# A fitted model's guesses for known or invented materials (not calculations)

Calculations on the gold(111)–zinc fluoride (110) (rutile type) interface with ML-r²SCAN+rVV10 with HSE06 band edges yield a barrier height ΦBn of 1.50 eV.

Calculations on R-3m Sb(0001) on R-3m LaCuO2(01-12) with ML-r²SCAN+rVV10 with HSE06 band edges (remark: this method failed a lab check) yield a barrier height ΦBn of 2.17 eV.

With ML-HSE06 hybrid DFT, we obtain for GaInCdSe3S (space group Pc) an electronic dielectric constant of 5.88.

With ML-RPBE, we obtain for ZnCuTh(11-21) (space group P-62m) a RPBE ΔE_ads(*C) of 1.82 eV.

With ML-r2SCAN meta-GGA, we obtain for Dy2Be2PbO7 (space group P-421m) (remark: without LO-TO splitting) a maximum zone-center phonon frequency (no LO-TO splitting) of 880 cm⁻¹.

With ML-r²SCAN+U and HSE06, we obtain for Ac2CoO4 (space group I4/mmm) a static dielectric constant ε0 of 39.3.

Calculations on Be3Cs4O5 (space group C2/c) with ML-SCAN yield an estimated band gap of 3.73 eV.

Calculations on Bi2ZnSr2 (space group Ibam) with ML-r²SCAN+rVV10 yield a ΔEf of -0.84 eV/atom.

With ML-r2SCAN meta-GGA, we obtain for IrSr3NaO6(11-20) (space group R-3c) a surface energy σ of 0.99 J/m^2.

Calculations on LuSi on AlN(10-10) with ML-r²SCAN with HSE06 band edges (remark: this method failed a lab check) yield a barrier height ΦBn of 2.49 eV.

Calculations on In0.875Ga0.125As/Al0.3125Ga0.6875As0.5Sb0.5 on In0.5Al0.5As(001) with ML-HSE06+SOC (remark: this method failed a lab check) yield a conduction band offset Ec(Al0.3125Ga0.6875As0.5Sb0.5) − Ec(In0.875Ga0.125As) of 0.93 eV.

With ML-r2SCAN meta-GGA, we obtain for the (0001) surface of Y3IrAgAuIn3 (space group P-6) an adsorption energy of CH3 calculated with the r²SCAN functional of 0.06 eV.

With ML-r2SCAN meta-GGA, we obtain for melt-quenched amorphous Al-Ni-Fe-Ta (25 at.% Ni, 19 at.% Fe and 14 at.% Ta, balance Al) (remark: a learned potential made the glass; the modulus is about 15% above a fully relaxed glass's) an elastic modulus of 139 GPa.

With ML-r²SCAN+rVV10, we obtain for glassy hafnium silicon niobium oxide (Si/(Hf+Si+Nb) = 0.4, Nb/(Hf+Si+Nb) = 0.12) (remark: a learned potential made the glass) a ρ of 5.70 g/cm³.

With ML-r2SCAN meta-GGA, we obtain for PdRhLaP(131) (space group Cmcm) a WF of 3.64 eV.

With ML-r2SCAN meta-GGA, we obtain for Cr4ZnGaC2 (space group P-6m2) an intraband plasma frequency of 2.15 eV.